Approximate values from a learned model for known or invented materials (not simulated directly).

Calculations on tetragonal AgPdRbSb$_{2}$ (space group I-4m2) with ML-r2SCAN+rVV10 yield a unscreened plasma energy of free electrons of 4.46 eV.

With ML-r2SCAN, we obtain for rhombohedral AlCu$_{2}$PtHo$_{4}$ (space group R-3m) a unscreened plasma energy of free electrons of 3.67 eV.

With ML-r2SCAN, we obtain for BaCoAgSi2 (space group I-4m2) a unscreened plasma energy of free electrons of 3.05 eV.

Calculations on cubic Al$_{4}$YBa (space group F-43m) with ML-r2SCAN yield a unscreened plasma energy of free electrons of 3.96 eV.

Calculations on Zn2MgFeSi2 (space group P-3m1, #164) with ML-r2SCAN yield a unscreened plasma energy of free electrons of 3.68 eV.

Calculations on tetragonal Ag$_{4}$PdPt$_{3}$Ba$_{2}$ (space group P-4m2) with ML-r2SCAN+rVV10 yield a unscreened plasma energy of free electrons of 3.28 eV.

Calculations on monoclinic TaHf$_{2}$Zn$_{3}$N$_{6}$ (space group C2/m) with ML-r2SCAN yield a unscreened plasma energy of free electrons of 3.02 eV.

Calculations on tetragonal Rh$_{4}$SrAs$_{2}$ (space group P4$_{2}$/mnm) with ML-r2SCAN yield a unscreened plasma energy of free electrons of 3.93 eV.

With ML-r2SCAN, we obtain for V2Pd4As3 (space group C2/m) a unscreened plasma energy of free electrons of 2.33 eV.

With ML-r2SCAN+rVV10, we obtain for rhombohedral YNi$_{2}$Te$_{3}$ (space group R-3m) a unscreened plasma energy of free electrons of 2.96 eV.

Calculations on monoclinic W$_{2}$MgTa$_{8}$ (space group C2/m) with ML-r2SCAN yield a unscreened plasma energy of free electrons of 3.80 eV.

With ML-r2SCAN+rVV10, we obtain for hexagonal Tm$_{5}$Sb$_{3}$ (space group P6$_{3}$/mcm) a unscreened plasma energy of free electrons of 2.80 eV.

Calculations on orthorhombic GaMgSc$_{3}$ (space group Cmcm) with ML-r2SCAN yield a unscreened plasma energy of free electrons of 2.24 eV.

With ML-r2SCAN, we obtain for orthorhombic Al$_{2}$Hf (space group Imma) a unscreened plasma energy of free electrons of 2.54 eV.

With ML-r2SCAN, we obtain for monoclinic IrCuLa$_{2}$ (space group P2$_{1}$/m) a unscreened plasma energy of free electrons of 3.97 eV.

With ML-r2SCAN, we obtain for TaPd3Zn2 (space group P-3m1) a unscreened plasma energy of free electrons of 3.95 eV.

With ML-r2SCAN, we obtain for triclinic RhCo$_{3}$Sb$_{4}$ (space group P-1) a unscreened plasma energy of free electrons of 3.09 eV.

With ML-r2SCAN, we obtain for tetragonal Zn$_{5}$Cu$_{4}$Pd (space group P4/mmm) a unscreened plasma energy of free electrons of 8.34 eV.

Calculations on rhombohedral AlAgCo$_{6}$ (space group R-3m) with ML-r2SCAN yield a unscreened plasma energy of free electrons of 5.92 eV.

Calculations on cubic GaAuRhHf (space group F-43m) with ML-r2SCAN yield a unscreened plasma energy of free electrons of 5.35 eV.

With ML-r2SCAN, we obtain for hexagonal YIrSc (space group P-62c) a unscreened plasma energy of free electrons of 2.07 eV.

Calculations on tetragonal Zr$_{2}$CuV (space group P4/mmm) with ML-r2SCAN yield a unscreened plasma energy of free electrons of 3.27 eV.

With ML-r2SCAN, we obtain for tetragonal IrNi$_{2}$Hf$_{3}$ (space group P4/mmm) a unscreened plasma energy of free electrons of 4.65 eV.

Calculations on tetragonal AgCuSc (space group I4mm) with ML-r2SCAN yield a unscreened plasma energy of free electrons of 4.41 eV.